# Values estimated by a neural network (not calculations)

formula & symmetry & system & functional & ionization potential (IP) [eV] \\
\hline
Ba₂Nb₂O₇ & Cmc2₁ & (010) face & ML-DFT-r2SCAN & 7.04 \\
Si2O & Cmmm & (201) surface & ML-DFT-r2SCAN & 5.13 \\
TcAlGe & I4mm & (001) face & ML-DFT-r2SCAN & 4.18 \\
Ni2In2SeS4 & I23 & (100) surface & ML-r2SCAN+rVV10 & 5.71 \\